Formula, Space group, Theory, Crystal binding energy relative to isolated atoms [eV atom⁻¹]
Gd8Sc8CrW7O48, P-1, ML-r²SCAN, 6.83